{"compound": "BaIrAl2", "space_group": "No. 63", "method": "ML-r2SCAN meta-GGA", "α_V/3 at 300 K [10⁻⁶/K]": 10.5}
{"compound": "Sr6Sn23Al", "space_group": "No. 225", "method": "ML-r2SCAN, quasi-harmonic to first order", "α_V/3 at 300 K (r2SCAN) [10⁻⁶/K]": 19.5}
{"compound": "Zr2TaC3", "space_group": "No. 62", "method": "ML-r2SCAN, quasi-harmonic to first order", "α_V/3 at 300 K (r2SCAN) [10⁻⁶/K]": 5.9}
{"compound": "GeSe3", "space_group": "No. 2", "method": "ML-r2SCAN+rVV10", "α_V/3 at 300 K [10⁻⁶/K]": 17.4}
{"compound": "GaGe", "space_group": "Cmcm", "method": "ML-r2SCAN, quasi-harmonic to first order", "α_V/3 at 300 K (r2SCAN) [10⁻⁶/K]": 15.9}
{"compound": "AuSi2", "space_group": "No. 225", "method": "ML-r2SCAN meta-GGA", "α_V/3 at 300 K [10⁻⁶/K]": 12.1}
{"compound": "CoHg8As7P8", "space_group": "No. 1", "method": "ML-r2SCAN+rVV10, quasi-harmonic to first order", "α_V/3 at 300 K (r2SCAN) [10⁻⁶/K]": 12.8}
{"compound": "In6MoO12", "space_group": "No. 148", "method": "ML-r2SCAN, quasi-harmonic to first order", "α_V/3 at 300 K (r2SCAN) [10⁻⁶/K]": 9.6}
{"compound": "Na26FeBi9", "space_group": "P63/mcm", "method": "ML-r2SCAN+rVV10, quasi-harmonic to first order", "α_V/3 at 300 K (r2SCAN) [10⁻⁶/K]": 32.7}
{"compound": "C8H18N8O4S2", "space_group": "No. 14", "method": "ML-r2SCAN, quasi-harmonic to first order", "α_V/3 at 300 K (r2SCAN) [10⁻⁶/K]": 22.3}
{"compound": "PbGa4O7", "space_group": "Pmn21", "method": "ML-r2SCAN meta-GGA", "α_V/3 at 300 K [10⁻⁶/K]": 5.8}
{"compound": "HfTa2O3", "space_group": "P-3m1", "method": "ML-r2SCAN, quasi-harmonic to first order", "α_V/3 at 300 K (r2SCAN) [10⁻⁶/K]": 5.6}
{"compound": "NbMg3", "space_group": "No. 221", "method": "ML-r2SCAN meta-GGA", "α_V/3 at 300 K [10⁻⁶/K]": 12.8}
{"compound": "SrSe3", "space_group": "No. 164", "method": "ML-r2SCAN+rVV10, quasi-harmonic to first order", "α_V/3 at 300 K (r2SCAN) [10⁻⁶/K]": 18.7}
{"compound": "Y6SO12", "space_group": "No. 166", "method": "ML-r2SCAN, quasi-harmonic to first order", "α_V/3 at 300 K (r2SCAN) [10⁻⁶/K]": 8.5}
{"compound": "Er5S7", "space_group": "No. 12", "method": "ML-r2SCAN meta-GGA", "α_V/3 at 300 K [10⁻⁶/K]": 10.7}
{"compound": "CuGaSeS", "space_group": "No. 9", "method": "ML-r2SCAN meta-GGA", "α_V/3 at 300 K [10⁻⁶/K]": 9.4}
{"compound": "YF3", "space_group": "R-3c", "method": "ML-r2SCAN meta-GGA", "α_V/3 at 300 K [10⁻⁶/K]": 14.5}
{"compound": "Sc3FeRh4", "space_group": "No. 12", "method": "ML-r2SCAN, quasi-harmonic to first order", "α_V/3 at 300 K (r2SCAN) [10⁻⁶/K]": 9.6}
{"compound": "Ta2S", "space_group": "No. 129", "method": "ML-r2SCAN+rVV10", "α_V/3 at 300 K [10⁻⁶/K]": 9.5}
{"compound": "Sc5Te4", "space_group": "No. 87", "method": "ML-r2SCAN meta-GGA", "α_V/3 at 300 K [10⁻⁶/K]": 14.3}
{"compound": "NbScO3", "space_group": "P63cm", "method": "ML-r2SCAN+U", "α_V/3 at 300 K [10⁻⁶/K]": 6.0}
{"compound": "Hf5BiB2MoC", "space_group": "No. 14", "method": "ML-r2SCAN, quasi-harmonic to first order", "α_V/3 at 300 K (r2SCAN) [10⁻⁶/K]": 6.8}
{"compound": "ZnSnP2", "space_group": "I-42d", "method": "ML-r2SCAN meta-GGA", "α_V/3 at 300 K [10⁻⁶/K]": 6.1}
{"compound": "Al2ZnNiTeS5", "space_group": "No. 13", "method": "ML-r2SCAN meta-GGA", "α_V/3 at 300 K [10⁻⁶/K]": 9.2}
{"compound": "MgPtP", "space_group": "Pmc21", "method": "ML-r2SCAN meta-GGA", "α_V/3 at 300 K [10⁻⁶/K]": 11.7}
{"compound": "Sr12MgZrSi4", "space_group": "No. 71", "method": "ML-r2SCAN, quasi-harmonic to first order", "α_V/3 at 300 K (r2SCAN) [10⁻⁶/K]": 16.0}
{"compound": "W2Co21Ge6", "space_group": "No. 225", "method": "ML-r2SCAN meta-GGA", "α_V/3 at 300 K [10⁻⁶/K]": 12.2}
{"compound": "Ti13Ru16", "space_group": "No. 217", "method": "ML-r2SCAN, quasi-harmonic to first order", "α_V/3 at 300 K (r2SCAN) [10⁻⁶/K]": 7.0}
{"compound": "HgRe2O8", "space_group": "P-3", "method": "ML-r2SCAN meta-GGA", "α_V/3 at 300 K [10⁻⁶/K]": 18.1}
{"compound": "Cs2GeS3", "space_group": "C2/m", "method": "ML-r2SCAN+rVV10, quasi-harmonic to first order", "α_V/3 at 300 K (r2SCAN) [10⁻⁶/K]": 28.6}
{"compound": "P3InC", "space_group": "Cmcm", "method": "ML-r2SCAN, quasi-harmonic to first order", "α_V/3 at 300 K (r2SCAN) [10⁻⁶/K]": 8.7}